| formula | space group | functional | result |
|---|---|---|---|
| AuLi4Mn8Ni7Rh4 | C222 | ML-DFT-r2SCAN | incompressibility 129 GPa |
| Ga2S4Se | Cccm | ML-DFT-HSE06 | electronic dielectric constant 6.59 |
| nickel molybdenum oxide Ni3Mo2O9 | Pnma | ML-r²SCAN and HSE06 | electronic dielectric constant 3.89 |
| BBe4NO4 | Cmc21 | ML-DFT-r2SCAN | electron band mass 0.62 m₀ |